Estimated by a model fitted to DFT

compound & space group & system & theory & remark & result \\
\hline
monoclinic Ga₂O₃ & C2/m, monoclinic & interstitial palladium diffusion, β-phase, q = 0 & ML-predicted DFT (r2SCAN) & - & migration barrier 0.33 eV \\
ceria (CeO2) & Fm-3m & Hf on Ce's site next to Hf on Ce's site & ML-hybrid DFT (HSE06) & - & binding energy of the complex ((Hf_Ce–Hf_Ce) (q = +1) from Hf_Ce (q = 0) + Hf_Ce (q = +1), positive = bound) 0.33 eV \\
wurtzite BeO & - & complex formed by a phosphorus substitutional on oxygen and a nitrogen substitutional on oxygen (P_O–N_O) & ML-hybrid DFT (HSE06) & shallow levels aren't counted & charge-state transition level (0/2-) referenced to the VBM 4.46 eV \\
4H-SiC & P6₃mc, hexagonal & complex formed by a beryllium interstitial and a vanadium substitutional on carbon & estimated hybrid DFT (HSE06) & - & binding energy of the complex (Fermi level at the conduction band minimum, positive = bound) 1.06 eV \\
monoclinic ZrO2 & P21/c & Ba on Zr's site next to Sc on Zr's site & surrogate hybrid DFT (HSE06) & shallow levels aren't counted & charge-state transition level (1-/3-) under the CBM 3.19 eV \\
MgO & Fm-3m & B on Mg's site next to interstitial Be & ML-hybrid DFT (HSE06) & shallow levels aren't counted & charge-state transition level (1-/2-) referenced to the VBM 6.48 eV \\
zinc-blende GaAs & F4̄3m, cubic & complex formed by a cobalt interstitial and an antimony substitutional on gallium (Coᵢ–Sb_Ga) & estimated hybrid DFT (HSE06) & shallow levels aren't counted & charge-state transition level (3+/2+) referenced to the VBM 1.02 eV \\
hexagonal GeO₂ & - & complex formed by a phosphorus substitutional on germanium and a chlorine substitutional on oxygen (P_Ge–Cl_O) & estimated hybrid DFT (HSE06) & - & binding energy of the complex ((Cl_O–P_Ge) (q = 0) from Cl_O (q = 0) + P_Ge (q = +1) + e⁻, positive = bound) 1.79 eV \\